Estimated by a model fitted to DFT

| formula | functional | remark | result |
|---|---|---|---|
| Cmcm ScSi(001) on P-6m2 NbN(10-11) | ML-r2SCAN+rVV10 | - | ideal work of separation (W_sep) 2.6 J/m^2 |
| interface between Ir(111) and WO2(100) (tugarinovite structure) | ML-r2SCAN+rVV10 | this method has passed no lab check, and failed one on pairs that react | separation work 2 J/m^2 |
| hexagonal Nb2AlC(0001)/orthorhombic CaCl2(100) | ML-r2SCAN+rVV10 | this method failed a lab check: work of separation | ideal work of separation (W_sep) 0.8 J/m^2 |
| trigonal SiTe2(0001)/hexagonal ZnO(0001)A | ML-r2SCAN+rVV10 | this method failed a lab check: work of separation | ideal work of separation (W_sep) 0.8 J/m^2 |
| cubic Co(110)/tetragonal Ba2OTe(001) | ML-r2SCAN+rVV10 | this method failed a lab check: work of separation | ideal work of separation (W_sep) 0.8 J/m^2 |
| cubic CoSi2(110)/rhombohedral ZnTiO3(10-14) | ML-r2SCAN+rVV10 | this method failed a lab check: work of separation | ideal work of separation (W_sep) 1.4 J/m^2 |
| tetragonal BaO2(110)/monoclinic HgCdO2(100) | ML-r2SCAN+rVV10 | - | ideal work of separation (W_sep) 0.6 J/m^2 |
| interface between Al(001) and LaScO3(001) (orthorhombic perovskite structure) | ML-r2SCAN+rVV10 | this method failed a lab check: a work of adhesion's change between two substrates | separation work 1.5 J/m^2 |
| tetragonal Ta2Ni(101)/tetragonal TiAl3(101) | ML-r2SCAN+rVV10 | - | ideal work of separation (W_sep) 4.9 J/m^2 |
| P63/mmc Lu(10-11) on Fm-3m NaH(100) | ML-r2SCAN+rVV10 | this method failed a lab check: work of separation | ideal work of separation (W_sep) 1.1 J/m^2 |
| orthorhombic Y3Ge5(001)/cubic BaO(100) | ML-r2SCAN+rVV10 | this method failed a lab check: work of separation | ideal work of separation (W_sep) 0.8 J/m^2 |
| cubic YRh2(100)/hexagonal LaGa2(10-12) | ML-r2SCAN+rVV10 | - | ideal work of separation (W_sep) 2.7 J/m^2 |